crystal; symmetry; functional; result
NaGeAsO5; C2/c; ML-r2SCAN; electronic part of the relative permittivity (ε_el) 3.39
Be10WS7N2O3; R3m; ML-r2SCAN; ε_elec from r2SCAN 5.29
Ni2GaAlS5; P63mc; ML-HSE06; electronic part of the relative permittivity (ε_el) 6.66
SrLa2SnO6; R3; ML-HSE06; electronic part of the relative permittivity (ε_el) 3.80
Mn3Fe4Te6O24; P-1; ML-HSE06, on the structure from r2SCAN+U+rVV10; electronic part of the relative permittivity (ε_el) 4.43
Rb7TmMn7NbAt7O46; P312; ML-r2SCAN; electronic part of the relative permittivity (ε_el) 4.21
CaCoSnS4; Imma; ML-HSE06; electronic part of the relative permittivity (ε_el) 6.02
KAlTe2; I4/mcm; ML-r2SCAN; electronic part of the relative permittivity (ε_el) 5.59
K2Mg3S4; Pm; ML-r2SCAN; electronic part of the relative permittivity (ε_el) 3.51
SrBeZnGeF8; P312; ML-r2SCAN; ε_elec from r2SCAN 2.37
LiCoBr2F; Amm2; ML-r2SCAN+U and HSE06; electronic part of the relative permittivity (ε_el) 3.22
CaZnF4; I41/amd; ML-HSE06; electronic part of the relative permittivity (ε_el) 2.07
Be5O2(AsO4)2; P-1; ML-HSE06, on the structure from r2SCAN+U; electronic part of the relative permittivity (ε_el) 2.74
PbZr3O8; Immm; ML-r2SCAN; ε_elec from r2SCAN 5.12
ZrReRu2I3; P63/mmc; ML-HSE06, on the structure from r2SCAN+D4; ion-clamped dielectric constant from the HSE06 hybrid functional 10.9
SrCu6I2O4; Pna21; ML-HSE06, on the structure from r2SCAN+U+rVV10; electronic part of the relative permittivity (ε_el) 5.21
Ba2HfReN5; Pmmn; ML-HSE06; electronic part of the relative permittivity (ε_el) 6.15
Al2Si2O7; P-1; ML-r2SCAN; electronic part of the relative permittivity (ε_el) 2.85
Hg4P6N12Se; I-43m; ML-HSE06; electronic part of the relative permittivity (ε_el) 4.89
La6BSe6N3; Cmcm; ML-HSE06; electronic part of the relative permittivity (ε_el) 6.55
OsSbSe; P21/c; ML-r2SCAN; electronic part of the relative permittivity (ε_el) 17.2
Sr3MnSn2O9; P-3m1; ML-HSE06; electronic part of the relative permittivity (ε_el) 4.61
SbNOF6; P-1; ML-r2SCAN+rVV10 and HSE06; electronic part of the relative permittivity (ε_el) 2.16
Cu2FeSc4AlO10; P63/mmc; ML-r2SCAN+U and HSE06; electronic part of the relative permittivity (ε_el) 4.43
Lu3Zn2FeMo2O14; P2; ML-HSE06; electronic part of the relative permittivity (ε_el) 4.82
Sr3SiO5; I4/mcm; ML-HSE06, on the structure from r2SCAN+rVV10; ion-clamped dielectric constant from the HSE06 hybrid functional 3.15
ZnMnTe2; P-4m2; ML-r2SCAN+rVV10 and PBEsol+U; electronic part of the relative permittivity (ε_el) 8.01
K2Zr(AsO4)2; F-43m; ML-r2SCAN and HSE06; electronic part of the relative permittivity (ε_el) 2.78
GeAsSe; Pnna; ML-r2SCAN and r2SCAN+rVV10; electronic part of the relative permittivity (ε_el) 8.7
AgV2O6; P-1; ML-r2SCAN and HSE06; electronic part of the relative permittivity (ε_el) 6.85
Ca14Bi2Te4Se11S2; Pmm2; ML-r2SCAN; ε_elec from r2SCAN 6.95